Task: estimate the ML-r²SCAN result for BaRh2Al9 (10-10) (space group P-3m1).
Answer: vacuum work function 3.36 eV

Task: estimate the ML-r²SCAN result for Pr4Mg7Ge6 (101) (space group C2/m).
Answer: vacuum work function 3.32 eV